AsO$_{5}$Pa (space group C2/c), 300 K
functional: ML-r²SCAN+U
phonon thermal conductivity of the isotopically pure crystal: 4 W m-1 K-1

LiAlFe4Ir2O11 (space group Pmm2)
functional: ML-DFT (r2SCAN)
r2SCAN-BTE orientationally averaged lattice thermal conductivity at 300 K in the isotopically pure limit: 12 W m-1 K-1

BaCo$_{3}$O$_{17}$P$_{4}$Ti$_{2}$ (space group P6$_{3}$), 300 K
functional: ML-r²SCAN+U
phonon thermal conductivity of the isotopically pure crystal: 2.7 W m-1 K-1

InK$_{6}$Na$_{3}$Sb$_{4}$ (space group P6$_{3}$/mmc), 300 K
functional: ML-r²SCAN+rVV10
phonon thermal conductivity of the isotopically pure crystal: 0.8 W m-1 K-1

Al3In11SiO23 (space group P-1)
functional: ML-DFT (r2SCAN)
r2SCAN-BTE orientationally averaged lattice thermal conductivity at 300 K in the isotopically pure limit: 6 W m-1 K-1

STeZn$_{2}$ (space group P2$_{1}$), 300 K
functional: ML-r²SCAN+rVV10
phonon thermal conductivity of the isotopically pure crystal: 10 W m-1 K-1

Zn3InFeO6 (space group R3m)
functional: ML-DFT (r2SCAN)
r2SCAN-BTE orientationally averaged lattice thermal conductivity at 300 K in the isotopically pure limit: 25 W m-1 K-1

BBaBiO$_{4}$ (space group P2$_{1}$/m), 300 K
functional: ML-DFT (r2SCAN)
phonon thermal conductivity of the isotopically pure crystal: 1.9 W m-1 K-1

Sr3Ca3ZrS8 (space group Fdd2), at 300 K
functional: ML-r²SCAN+rVV10
phonon thermal conductivity of the isotopically pure crystal: 3 W m-1 K-1

Cd$_{2}$Te$_{3}$Zn (space group Cc)
functional: ML-r²SCAN+rVV10
r2SCAN-BTE orientationally averaged lattice thermal conductivity at 300 K in the isotopically pure limit: 4 W m-1 K-1

AlGaO$_{6}$Te (space group P$\bar{4}$2$_{1}$m)
functional: ML-DFT (r2SCAN)
r2SCAN-BTE orientationally averaged lattice thermal conductivity at 300 K in the isotopically pure limit: 23 W m-1 K-1

RbTeSbO6 (space group Ima2)
functional: ML-DFT (r2SCAN)
r2SCAN-BTE orientationally averaged lattice thermal conductivity at 300 K in the isotopically pure limit: 3.1 W m-1 K-1